Estimated by a model fitted to DFT

- YPt<sub>3</sub> (110) [Pm-3m] deposited on BaNb<sub>4</sub>O<sub>6</sub> (001) [P4/mmm]: surrogate r2SCAN+rVV10 work of separation 1.89 J m⁻²
- Pm-3m NdB6(111) on Im-3m W(110): surrogate r2SCAN+rVV10 work of separation 3.46 J m⁻²
- Pm-3m AuZn(110) on I4/mmm WSi2(101): surrogate r2SCAN+rVV10 work of separation 2.31 J m⁻²
- CaTi<sub>2</sub>O<sub>4</sub> (021) [Cmcm] deposited on TaC (100) [Fm-3m]: surrogate r2SCAN+rVV10 work of separation 2.56 J m⁻²
- SrCN<sub>2</sub> (01-12) [R-3m] deposited on AgAlS<sub>2</sub> (101) [I-42d]: surrogate r2SCAN+rVV10 work of separation 0.77 J m⁻²
- orthorhombic perovskite lanthanum chromite (100) on a cubic magnesium aluminate (110) substrate: surrogate r2SCAN+rVV10 work of separation 2.94 J m⁻²
- Zr<sub>5</sub>Al<sub>3</sub>C (10-10) [P6<sub>3</sub>/mcm] deposited on Hf<sub>5</sub>Ge<sub>3</sub> (10-10) [P6<sub>3</sub>/mcm]: surrogate r2SCAN+rVV10 work of separation 4.23 J m⁻²
- Pd<sub>3</sub>Te<sub>2</sub> (010) [Cmcm] deposited on TiRe (100) [Pm-3m]: surrogate r2SCAN+rVV10 work of separation 3.47 J m⁻²
- LuIr<sub>2</sub> (100) [Fd-3m] deposited on ZrSiSe (001) [P4/nmm]: surrogate r2SCAN+rVV10 work of separation 1.64 J m⁻²
- Fd-3m HfMo2(111) on Fm-3m Li2O(111): surrogate r2SCAN+rVV10 (remark: this method failed a lab check: work of separation) work of separation 1.63 J m⁻²
- Tc (0001) [P6<sub>3</sub>/mmc] deposited on Sn (100) [I4<sub>1</sub>/amd]: surrogate r2SCAN+rVV10 work of separation 2.86 J m⁻²
- IrF<sub>3</sub> (10-14) [R-3c] deposited on AlAsO<sub>4</sub> (01-12) [P3<sub>1</sub>21]: surrogate r2SCAN+rVV10 work of separation 1.95 J m⁻²
- Ru (10-10) [P6<sub>3</sub>/mmc] deposited on HfGeTe<sub>4</sub> (010) [Cmc2<sub>1</sub>]: surrogate r2SCAN+rVV10 (remark: this method failed a lab check: work of separation) work of separation 1.87 J m⁻²
- Cmcm Nb2B3(010) on R-3m MgAl2Se4(0001): surrogate r2SCAN+rVV10 (remark: this method failed a lab check: work of separation) work of separation 1.13 J m⁻²
- P63/mmc Pt2B(0001) on P2/c MgWO4(010): surrogate r2SCAN+rVV10 (remark: this method failed a lab check: work of separation) work of separation 0.63 J m⁻²
- Pnma NiGe(011) on Cmc21 Cs2Se3(110): surrogate r2SCAN+rVV10 (remark: this method failed a lab check: work of separation) work of separation 0.64 J m⁻²